ML estimates for real and hypothetical materials

trigonal SrCa₂P₂ (P-3m1, trigonal), Si_P center, in the growth that favours it most | ML-r²SCAN+rVV10 with HSE06 band edges (remark: further charges may be stable) | formation energy (EF = Eg/2): 1.20 eV
orthorhombic VIn₃SbP₃O₁₆ (Cmcm, orthorhombic) | ML-r²SCAN+rVV10 | elastic shear modulus: 60 GPa
amorphous Si₁₈Ge₄S₇₈ | ML-r²SCAN+rVV10 (remark: a learned potential made the glass) | Young modulus: 10.6 GPa
monoclinic Na₆ZrTl₆Co₃Bi₂ (C2/m, monoclinic), (11-1) facet | an ML model of the study of adsorption in HSE06+D4 (starting from r²SCAN's structures) | ΔE_ads(OH) at the HSE06-D4 level: -1.12 eV
tetragonal Th₂GaSi₂Pt (I4mm, tetragonal) | ML-r2SCAN | elastic shear modulus: 62 GPa
HgZnTe (Hg content 62.5%)/HgMgTe (Hg content 68.75%) heterostructure grown on ZnTe(001) | ML-HSE06 with spin–orbit coupling (remark: this method failed a lab check) | conduction band offset (Hg₀.₆₈₇₅Mg₀.₃₁₂₅Te relative to Hg₀.₆₂₅Zn₀.₃₇₅Te): 0.01 eV
Ni3Se4 (R-3) | ML-r2SCAN | free-carrier plasma frequency: 2.71 eV
orthorhombic K₂HfBr₆ (Ama2, orthorhombic) | ML-r²SCAN+rVV10 | hole effective mass: 2.00 m_e
rhombohedral RbTmS₂(10-14)/cubic CoAl₂O₄(111) junction | ML-r²SCAN+rVV10 with HSE06 band edges (remark: 4f levels left out) | valence band offset (RbTmS₂ relative to CoAl₂O₄): 0.42 eV
CoSi₂(111)/1L-MoS₂ junction | ML-r²SCAN+rVV10 | unrelaxed work of adhesion: 0.37 J m-2
SrSi in contact with In₂AsP(001) | ML-r²SCAN with HSE06 band edges (remark: this method failed a lab check) | electron Schottky barrier: -0.33 eV
monoclinic TbVF₇ (P2₁/c, monoclinic), V and Tb on each other's sites, charge: 0 | ML-r²SCAN+U | formation energy of a close antisite pair: 2.44 eV